Values estimated by a neural network (not simulated directly):

* rhombohedral Th3CeBa4P8 (space group R-3m): ML-r2SCAN+rVV10 electron mass (in the ab plane) 10.5 m_e
* rhombohedral ZrAg3Na3S8 (space group R-3m): ML-r2SCAN meta-GGA electron mass (in the ab plane) 0.42 m_e
* trigonal Cd2SrRb3F9 (space group P-3m1): ML-r2SCAN meta-GGA electron mass (in the ab plane) 0.50 m_e
* trigonal SrTiAs2O8 (space group P-3): ML-r2SCAN meta-GGA electron mass (in the ab plane) 2.64 m_e
* tetragonal HfGe2O4 (space group P42/mbc): ML-r2SCAN meta-GGA electron mass (in the ab plane) 0.91 m_e
* trigonal SrK2P4O12 (space group P321): ML-r2SCAN meta-GGA electron mass (in the ab plane) 0.54 m_e
* rhombohedral KAuC2O6 (space group R-3): ML-r2SCAN meta-GGA electron mass (in the ab plane) 2.26 m_e
* SrCa3Cd2Br12 (space group R3m): ML-r2SCAN+U+rVV10 electron mass (in the ab plane) 0.40 m_e
* K3CeFePbBr10 (space group P-31c): ML-r2SCAN+U electron mass (in the ab plane) 34 m_e
* trigonal La2AsH2I (space group P-3m1): ML-r2SCAN meta-GGA electron mass (in the ab plane) 0.46 m_e
* Na2PmOsI9 (space group R-3): ML-r2SCAN+rVV10 electron mass (in the ab plane) 5.7 m_e
* trigonal ScMgNaF6 (space group P-31c): ML-r2SCAN meta-GGA electron mass (in the ab plane) 23.0 m_e
* Ba3SbMn2O8 (space group P-3m1): ML-r2SCAN+U electron mass (in the ab plane) 0.71 m_e
* tetragonal BaNaSF (space group P4/nmm): ML-r2SCAN meta-GGA electron mass (in the ab plane) 0.50 m_e
* trigonal MgCo2RaSi2O8 (space group P-3m1): ML-r2SCAN meta-GGA electron mass (in the ab plane) 6.6 m_e
* trigonal UFeAcO6 (space group P-31c): ML-r2SCAN+U electron mass (in the ab plane) 24.9 m_e
* tetragonal Nb4CaBaO12 (space group P4/mmm): ML-r2SCAN meta-GGA electron mass (in the ab plane) 0.57 m_e
* BaScSe2F (space group P4/mmm): ML-r2SCAN+rVV10 electron mass (in the ab plane) 0.30 m_e
* rhombohedral MgZn3B4O12 (space group R-3): ML-r2SCAN meta-GGA electron mass (in the ab plane) 4.7 m_e
* trigonal PaO2Cl (space group P3m1): ML-r2SCAN meta-GGA electron mass (in the ab plane) 14.0 m_e
* rhombohedral MgTi3S6O24 (space group R3): ML-r2SCAN+U electron mass (in the ab plane) 23.5 m_e
* tetragonal CrInBr2F (space group P4/mmm): ML-r2SCAN+U electron mass (in the ab plane) 0.44 m_e
* tetragonal GaZnBSe4 (space group I-4): ML-r2SCAN meta-GGA electron mass (in the ab plane) 0.223 m_e
* rhombohedral RbCrN6H18Cl4O8 (space group R-3): ML-r2SCAN+U+rVV10 electron mass (in the ab plane) 15.8 m_e